Rough figures, taken from calculations and perturbed at random.

Approximate r2SCAN (VASP, on a learned potential's structure, grain ang: 15, mesh ang: 45, relaxed ang: 10) puts the segregation energy per defect for a (10-12) GB in Ru with S inserted in interstice 2 at -2.14 eV.
Applied to the interface between crystalline TaTiN2 and a-HfSiO4, interfacial oxygen 2 nm⁻² (remark: a learned potential made the glass; doubtful), approximate r2SCAN with HSE06 band edges gives the hole barrier as about 4.67 eV.
With exchange and correlation described by approximate r2SCAN+rVV10 with HSE06 band edges, the hole barrier for cubic gallium phosphide (110) contacted by hexagonal niobium nitride (10-10) (remark: this method failed a lab check: a barrier's change between two metals on one substrate) is 1.73 eV.
With approximate r2SCAN+rVV10 with HSE06 band edges, the valence offset (film less substrate) for the rhombohedral barium titanate (11-20)/orthorhombic potassium cuprate(III) (110) heterojunction is about -0.1 eV.
When the Li-H pair (Li_Mg–H_i) in magnesium oxide MgO is treated with approximate r²SCAN, the transition level above valence band (0/-2) is about 4.89 eV.
For the N-N pair (N_O–N_O) in zircon-type HfO4Si, the approximate PBE0 transition level above valence band (0/-2) is 3.63 eV.
The metastable transition level below conduction band (+1/0) that approximate HSE06 assigns to the F-N pair (F_O–N_O) in anatase (O2Ti) is 2.09 eV.
